EuWO4 (space group I41/a), W and Eu on each other's sites, charge: 0 by ML-r2SCAN -> energy required to interchange two atoms on nearby lattice sites 5.19 eV
IrAs3 (space group F-43m), As and Ir on each other's sites, charge: 0 by ML-r2SCAN -> energy required to interchange two atoms on nearby lattice sites 4.36 eV
Ca2SSe (space group P21/m, monoclinic), S–Se antisite pair, charge: 0 by ML-r2SCAN+rVV10 -> energy required to interchange two atoms on nearby lattice sites 0.01 eV
GdO12Y7 (space group I212121, orthorhombic), Gd–Y antisite pair, charge: 0 by ML-r2SCAN -> energy required to interchange two atoms on nearby lattice sites -0.06 eV
Cr2GaC (space group P63/mmc), Cr and Ga on each other's sites, charge: 0 by ML-r2SCAN -> energy required to interchange two atoms on nearby lattice sites 2.38 eV
Y4Mg4CoAg4 (space group C2/m), Co and Y on each other's sites, charge: 0 by ML-r2SCAN -> energy required to interchange two atoms on nearby lattice sites 2.25 eV
Al3Ca3O14SbSi2 (space group P321, trigonal), Al–Si antisite pair, charge: 0 by ML-r2SCAN -> energy required to interchange two atoms on nearby lattice sites 1.07 eV
In9RhSn8 (space group C2/m, monoclinic), Rh–Sn antisite pair, charge: 0 by ML-r2SCAN -> energy required to interchange two atoms on nearby lattice sites 1.29 eV